Estimates, from a fitted model

# ML-estimated heat of formation [eV/atom]; ML-estimated total thermal conductivity [W/(cm K)]; ML-estimated polycrystalline bulk modulus [GPa]; ML-estimated modulus of elasticity [GPa]; ML-estimated linear thermal expansion coefficient [10⁻⁶/K]
P6O11: -2.15 0.0500 20 35.9 25.3
Mn$_{0.17}$Sb$_{0.83}$O$_{2}$: -1.62 0.0418 110 153 7.5
PAg$_{7}$O$_{6}$ [P2$_{1}$3]: -0.79 0.0098 77 41.2 15.5
Mg2ZnN2: -0.64 0.072 110 156 12.4
TbBiO3: -2.53 0.0143 90 113 10.4
ZnH$_{2}$I$_{2}$O: -0.91 0.0107 14 18.6 23.4
Ti$_{3}$Zn$_{2}$W$_{3}$S$_{3}$O$_{26}$: -2.15 0.0196 69 102 6.5
SrSb$_{5}$O$_{12}$: -1.83 0.0359 90 138 8.4
Na$_{3}$Ni$_{2}$Ir$_{3}$F$_{19}$: -2.07 0.0204 38 49.7 18.7
Mg$_{3}$Si$_{7}$: -0.03 0.079 64 89 9.1
O$_{13}$Sc: -0.45 0.0173 13 24.6 25.8
PbCo: 0.14 0.119 100 136 13.8
Rb3La2Sb3: -0.84 0.0119 23 30.5 21.3
Rb$_{9}$Bi$_{13}$Se$_{24}$: -0.69 0.0065 33 44.0 20.6
GaNO: -1.09 0.118 140 186 7.5
Sr5ZnCl3F9: -3.66 0.0135 64 73 19.9